A fitted model's guesses for known or invented materials (not simulated directly).

When C11H8N2S (space group P21) is calculated with ML-GW (G0W0@r2SCAN), the predicted electronic band gap is 4.51 eV.
We ran ML-HSE06 on BaInH5 (space group Pnma) and found that its predicted electronic band gap is 3.69 eV.
We ran ML-HSE06 on monoclinic PbSbF7 (space group #14) and found that its predicted electronic band gap is 5.65 eV.
When monoclinic Fe2TmTb2BO9 (space group #14) is calculated with ML-HSE06 (remark: 4f levels left out), the predicted electronic band gap is 3.65 eV.